Estimated by a model fitted to DFT

{"compound": "cubic VH2(111)/hexagonal TaS2(0001) stack", "method": "ML-estimated r2SCAN+rVV10", "separation work [J/m^2]": 1.09}
{"compound": "hexagonal C(0001)/orthorhombic SrGd2O4(001) stack", "method": "ML-estimated r2SCAN+rVV10", "remark": "this method failed a lab check: work of separation", "separation work [J/m^2]": 0.25}
{"compound": "tetragonal AlGaAs2(100) [zincblende (110)]/tetragonal ZnSiAs2(110) stack", "method": "ML-estimated r2SCAN+rVV10", "separation work [J/m^2]": 1.88}
{"compound": "cubic LuMg(110)/orthorhombic CrB4(101) stack", "method": "ML-estimated r2SCAN+rVV10", "separation work [J/m^2]": 3.23}
{"compound": "Fm-3m Au(100) on P6/mmm BaAg5(0001)", "method": "ML-estimated r2SCAN+rVV10", "separation work [J/m^2]": 2.43}
{"compound": "hexagonal NbSe2(0001)/hexagonal CaIn2P2(0001) stack", "method": "ML-estimated r2SCAN+rVV10", "remark": "this method failed a lab check: work of separation", "separation work [J/m^2]": 1.29}
{"compound": "tetragonal CuAl2(101)/tetragonal YSi2(101) stack", "method": "ML-estimated r2SCAN+rVV10", "separation work [J/m^2]": 1.95}
{"compound": "cubic Pt(111)/cubic MgSc2S4(100) stack", "method": "ML-estimated r2SCAN+rVV10", "remark": "this method failed a lab check: work of separation", "separation work [J/m^2]": 1.84}
{"compound": "I-42d CuBSe2(101) on I-4 Cu2ZnSnS4(100)", "method": "ML-estimated r2SCAN+rVV10", "separation work [J/m^2]": 1.11}
{"compound": "TiN(001) on LaInO3(010) (orthorhombic perovskite structure)", "method": "ML-estimated r2SCAN+rVV10", "remark": "this method failed a lab check: a work of adhesion's change between two substrates", "ideal work of separation (W_sep) [J/m^2]": 2.54}
{"compound": "Fd-3m NdPt2(100) on Pbam Ru5Si3(110)", "method": "ML-estimated r2SCAN+rVV10", "separation work [J/m^2]": 3.7}
{"compound": "Fm-3m CaF2(110) on P4/nmm BiOBr(001)", "method": "ML-estimated r2SCAN+rVV10", "separation work [J/m^2]": 0.22}
{"compound": "tetragonal Sr2ZnN2(001)/tetragonal ZnGeP2(100) stack", "method": "ML-estimated r2SCAN+rVV10", "separation work [J/m^2]": 1.41}
{"compound": "rhombohedral Ti8C5(01-12)/orthorhombic Nb2C(100) stack", "method": "ML-estimated r2SCAN+rVV10", "separation work [J/m^2]": 2.91}
{"compound": "trigonal Te(10-10)/cubic Cu3VS4(110) stack", "method": "ML-estimated r2SCAN+rVV10", "separation work [J/m^2]": 0.65}
{"compound": "cubic NdB6(111)/hexagonal Tl(0001) stack", "method": "ML-estimated r2SCAN+rVV10", "separation work [J/m^2]": 0.85}